A fitted model's guesses for real and hypothetical materials (not first-principles results)

With ML-r²SCAN, we obtain for cesium chromium sulfide (CsCr$_3$S$_5$) (C2/m) a vibrational free energy (200 K) of 26 meV/atom.

Calculations on CaYCuTe$_2$Se (Cmcm) with ML-r²SCAN+rVV10 yield a vibrational free energy (200 K) of -10 meV/atom.

Calculations on CsICl$_2$ (cesium dichloroiodide) (R$\bar{3}$m) with ML-r²SCAN+rVV10 yield a vibrational free energy (200 K) of -23 meV/atom.

With ML-r²SCAN, we obtain for AgIrTeO6 (P-31c) a vibrational free energy (200 K) of 51 meV/atom.

Calculations on intermetallic Re$_3$Al$_{10}$ (P6$_3$/mmc) with ML-r²SCAN yield a vibrational free energy (200 K) of 33 meV/atom.

Calculations on strontium ruthenium germanide (SrRu$_2$Ge$_2$) (I4/mmm) with ML-r²SCAN yield a vibrational free energy (200 K) of 9 meV/atom.

With ML-r²SCAN, we obtain for intermetallic TiPt$_3$ (R$\bar{3}$m) a vibrational free energy (200 K) of 0 meV/atom.

With ML-r²SCAN, we obtain for Mo$_2$N (dimolybdenum nitride) (P6$_3$/mmc) a vibrational free energy (200 K) of 46 meV/atom.

With ML-r²SCAN, we obtain for In$_3$AsP$_6$O$_{24}$ (R3) a vibrational free energy (200 K) of 83 meV/atom.

Calculations on copper manganese oxide (CuMn$_3$O$_8$) (C2/m) with ML-r²SCAN+U yield a vibrational free energy (200 K) of 66 meV/atom.

Calculations on lithium titanium phosphide (Li$_5$TiP$_3$) (C2/c) with ML-r²SCAN+rVV10 yield a vibrational free energy (200 K) of 42 meV/atom.

Calculations on uranium magnesium arsenide (UMgAs) (P$\bar{6}$2m) with ML-r²SCAN yield a vibrational free energy (200 K) of 1 meV/atom.

With ML-r²SCAN+U, we obtain for LiAm(CO3)2 (C2/c) a vibrational free energy (200 K) of 93 meV/atom.

Calculations on TiOSe (P4/nmm) with ML-r²SCAN yield a vibrational free energy (200 K) of 37 meV/atom.

Calculations on Cs4La2GeCl12 (R-3m) with ML-r²SCAN+U+rVV10 yield a vibrational free energy (200 K) of -21 meV/atom.

With ML-r²SCAN, we obtain for ordered Ba$_{0.5}$Ca$_{0.5}$SnSb$_2$ (Fd$\bar{3}$m) a vibrational free energy (200 K) of -24 meV/atom.

Calculations on cadmium gold fluoride (CdAu$_2$F$_8$) (P2$_1$/c) with ML-r²SCAN yield a vibrational free energy (200 K) of 29 meV/atom.

Calculations on K$_6$H$_4$S (Cmcm) with ML-r²SCAN+rVV10 yield a vibrational free energy (200 K) of 31 meV/atom.

With ML-r²SCAN, we obtain for Sr7Ir4O19 (P-1) a vibrational free energy (200 K) of 44 meV/atom.

With ML-r²SCAN, we obtain for calcium aluminum fluoride (CaAlF$_6$) (R$\bar{3}$m) a vibrational free energy (200 K) of 35 meV/atom.

Calculations on LiPtO(AsO$_4$) (Pnma) with ML-r²SCAN yield a vibrational free energy (200 K) of 67 meV/atom.

Calculations on intermetallic Zr$_6$Mn$_7$ (R$\bar{3}$m) with ML-r²SCAN yield a vibrational free energy (200 K) of 10 meV/atom.

With ML-r²SCAN, we obtain for platinum tantalum indium fluoride (PtTa$_2$In$_7$F) (Cmmm) a vibrational free energy (200 K) of -10 meV/atom.

With ML-r²SCAN, we obtain for potassium cerium antimonide (K$_3$CeSb$_2$) (P$\bar{3}$m1) a vibrational free energy (200 K) of -23 meV/atom.